Surrogate-model predictions

Crystal  Theory  Remark  Work of separation [J/m²]
orthorhombic Sb2Se3 (100) with a cubic MgAg (110) overlayer  ML-estimated r2SCAN+rVV10  this method failed a lab check: work of separation  1
Cmcm ZrSi(010) on R-3m SrCN2(11-20)  ML-estimated r2SCAN+rVV10  this method failed a lab check: work of separation  0.7
Cd (0001) on a BaSO4 (100) substrate  ML-estimated r2SCAN+rVV10  this method failed a lab check: a work of adhesion's change between two substrates  0.4
I4/mcm Nb5Si3(110) on Im-3m Nb(110)  ML-estimated r2SCAN+rVV10  -  4.1
rhombohedral RbErO2 (0001) with a cubic BaS (100) overlayer  ML-estimated r2SCAN+rVV10  -  0.2
R-3c InF3(0001) on F-43m BN(111)B  ML-estimated r2SCAN+rVV10  -  1.8
CoAl (110) on a CaWO4 (001) substrate  ML-estimated r2SCAN+rVV10  this method failed a lab check: a work of adhesion's change between two substrates  0.6
cubic CaF2 (111) with a hexagonal Tl (10-10) overlayer  ML-estimated r2SCAN+rVV10  this method failed a lab check: work of separation  0.3
hexagonal WC (11-20) with a cubic TiRe (100) overlayer  ML-estimated r2SCAN+rVV10  -  5.7
I4/mcm Mo2B(211) on Pm-3m TbHg(110)  ML-estimated r2SCAN+rVV10  -  3.1
hexagonal Hf (10-10) with a hexagonal TiB2 (0001) overlayer  ML-estimated r2SCAN+rVV10  -  7.5
monoclinic Nb2Se3 (10-1) with an orthorhombic Pt2Ge3 (201) overlayer  ML-estimated r2SCAN+rVV10  -  1
cubic SrS (100) with a tetragonal CdZnTe2 (112) [zincblende (110)] overlayer  ML-estimated r2SCAN+rVV10  -  0.3
Ru (0001) on an IrO2 (110) substrate  ML-estimated r2SCAN+rVV10  this method has passed no lab check, and failed one on pairs that react  3
tetragonal BaNb7O9 (001) with a tetragonal PdHg (101) overlayer  ML-estimated r2SCAN+rVV10  -  1.1
P4/mmm CoPt(101) on P6/mmm NbAu2(11-20)  ML-estimated r2SCAN+rVV10  -  3.8
P63/mmc MoSe2(0001) on R-3m RbErO2(0001)  ML-estimated r2SCAN+rVV10  -  0.3
orthorhombic Cs2S3 (110) with a hexagonal WB2 (0001) overlayer  ML-estimated r2SCAN+rVV10  this method failed a lab check: work of separation  1.5
tetragonal TaO2 (100) with a cubic Na (111) overlayer  ML-estimated r2SCAN+rVV10  -  1.1
cubic Mg3NF3 (100) with a cubic Ni (111) overlayer  ML-estimated r2SCAN+rVV10  this method failed a lab check: work of separation  1.3
cubic RuAl (110) with a cubic TbMg (110) overlayer  ML-estimated r2SCAN+rVV10  -  3.3
Pm-3m ScPd3(100) on Pm-3m Pd3Sn(111)  ML-estimated r2SCAN+rVV10  -  3.3
P4/mbm Hf3Si2(100) on P42/nmc HgI2(001)  ML-estimated r2SCAN+rVV10  this method failed a lab check: work of separation  2
hexagonal Er (0001) with a cubic HfN (100) overlayer  ML-estimated r2SCAN+rVV10  -  2.5
Pm-3m ThRh3(111) on P41212 TeO2(100)  ML-estimated r2SCAN+rVV10  this method failed a lab check: work of separation  2.5
Ca (111) on a TaB (101) substrate  ML-estimated r2SCAN+rVV10  this method has passed no lab check, and failed one on pairs that react  2.3
I4/mcm Ta2B(001) on I4/mmm Y2BiO2(001)  ML-estimated r2SCAN+rVV10  -  2.8
cubic YAg (110) with a monoclinic Nb6C5 (11-1) overlayer  ML-estimated r2SCAN+rVV10  -  3.5
cubic BN (110) with an orthorhombic CdUO4 (010) overlayer  ML-estimated r2SCAN+rVV10  -  1.4
Be (0001) on a Ta2C (0001) substrate  ML-estimated r2SCAN+rVV10  this method has passed no lab check, and failed one on pairs that react  4.6
cubic MgAg (110) with a hexagonal Hf5Al3N (10-10) overlayer  ML-estimated r2SCAN+rVV10  -  2.7
La (111) on a 4H-type SiC (11−20) substrate  ML-estimated r2SCAN+rVV10  this method failed its lab check  2.9